# Learned estimates of DFT results (not first-principles results)

Compound  Space group  System  Theory  Conduction band minimum below the vacuum level [eV]
tetragonal KCuO (001) surface  I4/mmm  from the bulk band edges  ML-HSE06 hybrid DFT  1.4
tetragonal Ra₃Ti₂Te₇ (100) surface  I4/mmm  from the bulk band edges  ML-r2SCAN meta-GGA  4.2
orthorhombic La₃Al₅O₁₂ (201) surface  Pbam  from the bulk band edges  ML-r2SCAN meta-GGA  2.0
orthorhombic Na₂HgTe₂ (101) surface  Ibam  from the bulk band edges  ML-r2SCAN meta-GGA  3.6